ML-r2SCAN meta-GGA predicts that iron-zirconium-phosphorus amorphous alloy (75 at.% Fe, 13 at.% Zr and 12 at.% P) (remark: a learned potential made the glass; the modulus is about 15% above a fully relaxed glass's) has a Young's modulus of 134 GPa.
ML-r2SCAN meta-GGA predicts that crystalline TaInC2 on amorphous ZrO2 (remark: a learned potential made the glass; this method failed a lab check) has an effective work function of 4.33 eV.
ML-r2SCAN with HSE06 band edges gives the point defect O_i in monoclinic Ga2Ge2O7 (space group P21/c, monoclinic) (remark: further charges may be stable) a transition level above valence band (+1/0) of 1.61 eV.
ML-r2SCAN+rVV10 gives rock salt-type KBr(110) with a Cu(111) overlayer (remark: this method failed a lab check) a work of separation of 0.47 J/m².
ML-r2SCAN+rVV10 with HSE06 band edges gives Cl on S's site in NbS3 (space group P21/c) (in the growth that favours it most) (remark: further charges may be stable) a formation energy with Fermi level in mid gap of 1.10 eV.
ML-r2SCAN meta-GGA predicts that amorphous Ta90La6Ge4 oxide (remark: a learned potential made the glass) has a static dielectric constant of 18.7.
an ML model of the study of adsorption in HSE06+D4 (starting from r2SCAN's structures) predicts that the monoclinic CaV16Se15S2 (001) surface (space group Pm, monoclinic) has an adsorption energy of H by HSE06+D4 of -0.09 eV.
ML-HSE06, on the structure from r2SCAN+U gives tetragonal NpNiO6 (space group P4, tetragonal) an electronic permittivity of 5.23.
ML-r2SCAN meta-GGA gives the (0001) surface of PtCu8 (space group P-3m1) an adsorption energy of F by r2SCAN of -0.38 eV.
ML-HSE06 hybrid DFT predicts that Y5InPb9O24 (space group Cm) has a formation energy of -1.79 eV per atom.
ML-r2SCAN+rVV10 gives a-Si27.9B11.4O36.4N24.3 (remark: a learned potential made the glass) a formation energy of -2.01 eV/atom.
ML-r2SCAN meta-GGA predicts that amorphous germanium-antimony-selenium (16 at.% Ge, 13 at.% Sb and 71 at.% Se) (remark: a learned potential made the glass) has a static dielectric constant of 11.8.
ML-HSE06 hybrid DFT gives the point defect O_i in cubic magnesium aluminate (MgAl2O4) (space group Fd-3m, cubic) (remark: further charges may be stable) a transition level above valence band (+1/0) of 1.07 eV.
ML-HSE06 hybrid DFT predicts that the half-Heusler ThNiSn (110) surface (from the bulk band edges) has an ionization potential of 3.83 eV.
ML-r2SCAN meta-GGA gives the triclinic B8O11 (3-11) surface (space group P-1, triclinic) a surface energy of 0.29 J/m².
ML-r2SCAN+rVV10 predicts that monoclinic Ca6PtSe5 (space group C2/m, monoclinic) (T/K = 300) has an isotopically pure lattice thermal conductivity of 6.8 W/(m K).
ML-r2SCAN+rVV10 gives amorphous Ti61Ta26La13 oxide (remark: a learned potential made the glass) a formation energy of -3.31 eV/atom.
an ML model of a dielectric-dependent hybrid with spin–orbit coupling gives β-Al0.75Ga1.25O3/β-AlIn0.5Ga0.5O3 on β-Ga2O3(010) (remark: this method failed a lab check) a hole barrier from the first layer into the second of 0.07 eV.
ML-r2SCAN meta-GGA predicts that cubic Ta4Ni2N (space group Fd-3m, cubic) has a plasma frequency of 1.96 eV.
ML-HSE06 hybrid DFT gives the triclinic Mn8O21 (010) surface (space group P-1, triclinic) (from the bulk band edges) an ionization potential of 8.40 eV.
ML-r2SCAN meta-GGA gives hexagonal HfMn6Si6 (space group P6/mmm, hexagonal) a formation energy of -0.41 eV per atom.
ML-r2SCAN meta-GGA predicts that monoclinic Ba2Sr3Sn5W10O40 (space group P21, monoclinic) has a formation energy of -2.40 eV per atom.
ML-r2SCAN+rVV10 gives C6H6CsLiO7 (space group P-1) a formation energy of -1.01 eV per atom.
ML-r2SCAN meta-GGA predicts that tetragonal Mn6Al5Fe4Co6Ir4Au10 (space group I4/mmm, tetragonal) has a formation energy of -0.30 eV per atom.